Machine-learning estimates:

Within ML-r2SCAN with HSE06 band edges, Cr at the In position (Cr_{In}) in monoclinic AlInLa2O6 [P21/c, No. 14] (remark: further charges may be stable) is found to have a transition level below conduction band (0/-1) of 1.34 eV.
Within ML-r2SCAN, monoclinic HNdO2 [P21/m, No. 11] is found to have an isochoric specific heat at 298 K of 0.416 J/(g K).
Within ML-r2SCAN, Hf5Ti5Al11Ga11 [P4mm] is found to have a lowest plasmon of 16.4 eV.
Within ML-r2SCAN, trigonal F9Fe2Fr3Rb [P-3m1, No. 164] is found to have a highest plasma frequency of 0.40 eV.